CsNdS2 (space group R-3m) | ML-r2SCAN+rVV10 (remark: without LO-TO splitting) | ω_max(Γ): 263 cm-1